Machine-learning estimates, not calculations

At the ML-estimated HSE06 hybrid DFT level, I(i) migration in bixbyite In2O3 (singly positive) shows a migration barrier of 1.23 eV.
According to surrogate r2SCAN meta-GGA, Mn(i) migration in 4H-SiC (net charge 0) has a migration barrier of 2.53 eV.